crystal  space group  theory  remark  result
ML BiOCl contacted by Pd (110)  -  ML-r2SCAN+rVV10  -  work of adhesion W_adh for rigid separation 0.83 J/m²
glassy 62.6SiO2-22.7La2O3-14.7TiO2 (mol%)  -  ML-r2SCAN meta-GGA  a learned potential made the glass  E_form -3.28 eV per atom
AgCl6CuRb2  I4/mmm  ML-HSE06 hybrid DFT  -  estimated VBM–CBM gap 0.80 eV
Sr0.5Ca0.5HfO3/SrHf0.75Sn0.25O3 interface on a (001) Ba0.5Ca0.5Zr0.5Hf0.5O3 substrate  -  an ML model of a dielectric-dependent hybrid + SOC  this method failed a lab check  conduction band offset E_c(SrHf0.75Sn0.25O3) − E_c(Sr0.5Ca0.5HfO3) 0.10 eV